rhombohedral InSe (0001)/anti-Ruddlesden–Popper Ca₄Bi₂O (001) interface, lattice match 2; ML-r2SCAN+rVV10 with HSE06 band edges; valence-band offset (InSe minus Ca₄Bi₂O): -1.7 eV
orthorhombic Bi₂TeO₅ (100)/cubic LaAlO₃ (100) interface; ML-r2SCAN+rVV10 with HSE06 band edges; valence-band offset (Bi₂TeO₅ minus LaAlO₃): 0.7 eV
Pnma SrCO3(001) on P-3m1 La2O3(0001), fit 2; ML-r2SCAN+rVV10 with HSE06 band edges; valence-band offset (SrCO₃ minus La₂O₃): -0.9 eV
Pm-3m LaAlO3(110) on P21/m TiS3(001); ML-r2SCAN+rVV10 with HSE06 band edges; valence-band offset (LaAlO₃ minus TiS₃): -1.3 eV
monoclinic La₂Si₂O₇ (011)/half-Heusler YPtSb (110) interface; ML-r2SCAN+rVV10 with HSE06 band edges; valence-band offset (La₂Si₂O₇ minus YPtSb): -4.4 eV
tetragonal WO₃ (001)/orthorhombic Sr₂PdO₃ (001) interface; ML-r2SCAN+rVV10 with HSE06 band edges; valence-band offset (WO₃ minus Sr₂PdO₃): -1.5 eV
cubic CuI (100)/cubic Ge (100) interface, lattice match 3; ML-r2SCAN+rVV10 with HSE06 band edges; valence-band offset (CuI minus Ge): -0.7 eV
rhombohedral CaCN₂ (01-12)/orthorhombic Rb₂ZnCl₄ (010) interface; ML-r2SCAN+rVV10 with HSE06 band edges; valence-band offset (CaCN₂ minus Rb₂ZnCl₄): 2.3 eV
trigonal CaMg₂Sb₂ (0001)/TiO₂ (100) [P4₂/mnm] interface; ML-r2SCAN+rVV10 with HSE06 band edges; valence-band offset (CaMg₂Sb₂ minus TiO₂): 3.2 eV
orthorhombic Te₂SO₇ (010)/cubic ErAuSn (100) interface; ML-r2SCAN+rVV10 with HSE06 band edges (remark: 4f levels left out); valence-band offset (Te₂SO₇ minus ErAuSn): -4.2 eV
cubic C (111)/trigonal Ge₂Sb₂Te₅ (0001) interface; ML-r2SCAN+rVV10 with HSE06 band edges; valence-band offset (C minus Ge₂Sb₂Te₅): -1.3 eV
orthorhombic AlGaN₂ (010) [wurtzite (10-10)]/chalcopyrite AgAlTe₂ (110) interface; ML-r2SCAN+rVV10 with HSE06 band edges; valence-band offset (AlGaN₂ minus AgAlTe₂): -1.7 eV
cubic ScNiSb (110)/tetragonal AgAlS₂ (110) interface, lattice match 2; ML-r2SCAN+rVV10 with HSE06 band edges; valence-band offset (ScNiSb minus AgAlS₂): 1.9 eV
rhombohedral Bi₂GeTe₄ (0001)/spinel ZnCr₂O₄ (110) interface; ML-r2SCAN+rVV10 with HSE06 band edges; valence-band offset (Bi₂GeTe₄ minus ZnCr₂O₄): 1.6 eV
tetragonal CuGaS₂ (101)/hexagonal MoSe₂ (0001) interface; ML-r2SCAN+rVV10 with HSE06 band edges; valence-band offset (CuGaS₂ minus MoSe₂): -0.2 eV
P4/nmm NaMgAs(001) on F-43m BeSe(110); ML-r2SCAN+rVV10 with HSE06 band edges; valence-band offset (NaMgAs minus BeSe): 2.8 eV
rhombohedral MoS₂ (0001)/orthorhombic antiperovskite Ba₃GeO (010) interface; ML-r2SCAN+rVV10 with HSE06 band edges; valence-band offset (MoS₂ minus Ba₃GeO): -1.0 eV
cubic ScPdSb (110)/cubic K₂PdCl₆ (110) interface; ML-r2SCAN+rVV10 with HSE06 band edges; valence-band offset (ScPdSb minus K₂PdCl₆): 2.1 eV
cubic BAs (110)/tetragonal CuInSe₂ (103) interface; ML-r2SCAN+rVV10 with HSE06 band edges; valence-band offset (BAs minus CuInSe₂): 0.2 eV
tetragonal AgInSe₂ (101)/tetragonal InGaSb₂ (100) [zincblende (110)] interface; ML-r2SCAN+rVV10 with HSE06 band edges; valence-band offset (AgInSe₂ minus InGaSb₂): -0.9 eV
rhombohedral CdCl₂ (0001)/tetragonal MnF₂ (100) interface; ML-r2SCAN+rVV10 with HSE06 band edges; valence-band offset (CdCl₂ minus MnF₂): -1.4 eV
F-43m AlAs(110) on R3m BaTiO3(11-20); ML-r2SCAN+rVV10 with HSE06 band edges; valence-band offset (AlAs minus BaTiO₃): 3.3 eV
trigonal Si₃N₄ (10-10)/rhombohedral Ca₂AsI (10-14) interface; ML-r2SCAN+rVV10 with HSE06 band edges; valence-band offset (Si₃N₄ minus Ca₂AsI): -2.1 eV
α-Mg₃Sb₂ (0001)/rhombohedral Al₂O₃ (0001) interface; ML-r2SCAN+rVV10 with HSE06 band edges; valence-band offset (Mg₃Sb₂ minus Al₂O₃): 4.7 eV